These calculated values have been blurred a little, so none is exact

o-HfO2 [Pca21], fluorine–lanthanum complex (FO–LaHf) by approximate HSE06 -> binding energy (positive if they attract) (F_O(+1) + La_Hf(0) → F_O–La_Hf(+1)) 0.58 eV
anatase TiO2 [I41/amd], Nb on Ti's site next to a vacancy of Ti by approximate HSE06 -> binding energy (positive if they attract) (Fermi level at the conduction band's bottom) 0.32 eV
monoclinic HfZrO4 [Pc], titanium–yttrium complex (TiHf–YHf), ordered alloy by approximate HSE06 -> binding energy (positive if they attract) (Ti_Hf(-2) + Y_Hf(-1) → Ti_Hf–Y_Hf(-3)) -0.54 eV
GaN, scandium–tin complex (ScGa–SnGa) by approximate HSE06 -> binding energy (positive if they attract) (Sc_Ga(0) + Sn_Ga(+1) → Sc_Ga–Sn_Ga(+1)) 0.55 eV
GaAs, magnesium–selenium complex (MgGa–SeAs) by approximate HSE06 -> binding energy (positive if they attract) (Fermi level at the conduction band's bottom) 1.02 eV
quartz (SiO2) [P3221], aluminum–arsenic complex (AlSi–AsSi) by approximate HSE06 -> binding energy (positive if they attract) (Al_Si(-1) + As_Si(-1) → Al_Si–As_Si(-2)) -1.14 eV
diamond cubic Si [Fd-3m], In on Si's site next to interstitial Fe by approximate HSE06 -> binding energy (positive if they attract) (between neutral defects) 1.23 eV
monoclinic InGaZnO4 [P2/m], lithium–tin complex (LiZn–SnGa), ordered alloy by approximate HSE06 -> binding energy (positive if they attract) (Fermi level at the valence band's top) -0.09 eV
hexagonal La2O3 [P-3m1], F on O's site next to N on O's site by approximate HSE06 (remark: the host may rearrange around F_O–N_O(+5); F_O–N_O(+5) may not be converged; N_O(+4) may not be converged) -> binding energy (positive if they attract) (F_O(+1) + N_O(+4) → F_O–N_O(+5)) -0.76 eV
monoclinic ZrO2 [P21/c], chlorine–strontium complex (ClO–SrZr) by approximate HSE06 (remark: the host may rearrange around Cl_O(+3); the host may rearrange around Sr_Zr(0)) -> binding energy (positive if they attract) (Cl_O(+3) + Sr_Zr(0) + h⁺ → Cl_O–Sr_Zr(+4)) 1.16 eV
4H-SiC [P63mc], nitrogen–vacancy complex (NC–VSi) by approximate HSE06 (remark: N_C–v_Si can rearrange into a lower defect; v_Si can rearrange into a lower defect) -> binding energy (positive if they attract) (N_C(+1) + v_Si(-3) → N_C–v_Si(-2)) 3.28 eV
wurtzite BeO [P63mc], lithium–vacancy complex (LiBe–VO) by approximate HSE06 (remark: some electrons of Li_Be–v_O(-4) may be the host's own; Li_Be–v_O(-4) has rearranged away from the named sites; Li_Be–v_O(-4) may not be converged; v_O(-3) has rearranged away from the named sites) -> binding energy (positive if they attract) (Li_Be(-1) + v_O(-3) → Li_Be–v_O(-4)) -1.46 eV
AlN, boron–magnesium complex (BAl–MgAl) by approximate HSE06 -> binding energy (positive if they attract) (B_Al(+1) + Mg_Al(0) → B_Al–Mg_Al(+1)) 0.27 eV
beta-Ga2O3 [C2/m], zirconium–oxygen complex (Zr_Ga–O_i) by approximate HSE06 -> binding energy (positive if they attract) (Fermi level at the host's own trapped hole's level) 0.06 eV
GaP, magnesium–vacancy complex (MgGa–VGa) by approximate HSE06 (remark: Mg_Ga–v_Ga(0) can rearrange into a lower defect; Mg_Ga–v_Ga can rearrange into a lower defect; v_Ga can rearrange into a lower defect) -> binding energy (positive if they attract) (between neutral defects) 0.84 eV
corundum (Al2O3), germanium–hafnium complex (GeAl–HfAl) by approximate HSE06 -> binding energy (positive if they attract) (Ge_Al(+1) + Hf_Al(+1) → Ge_Al–Hf_Al(+2)) -0.27 eV
c-In2O3, nitrogen–fluorine complex (N_O–F_i) by approximate HSE06 (remark: N_O–F_i(+1) can rearrange into a lower defect; the host may rearrange around N_O–F_i(+1); N_O–F_i can rearrange into a lower defect; F_i can rearrange into a lower defect) -> binding energy (positive if they attract) (Fermi level at mid-gap) 1.15 eV
cubic Sc2O3, magnesium–nitrogen complex (MgSc–NO) by approximate HSE06 -> binding energy (positive if they attract) (between neutral defects) 1.49 eV
β-Si3N4, carbon–titanium complex (CSi–TiSi) by approximate HSE06 -> binding energy (positive if they attract) (C_Si(+1) + Ti_Si(0) → C_Si–Ti_Si(+1)) 0.75 eV
diamond (C), beryllium–beryllium complex (BeC–BeC) by approximate HSE06 -> binding energy (positive if they attract) (Be_C(-1) + Be_C(0) → Be_C–Be_C(-1)) 2.58 eV
GaSb, zinc–vacancy complex (ZnGa–VGa) by approximate HSE06 -> binding energy (positive if they attract) (Zn_Ga(-1) + v_Ga(-2) → Zn_Ga–v_Ga(-3)) -0.6 eV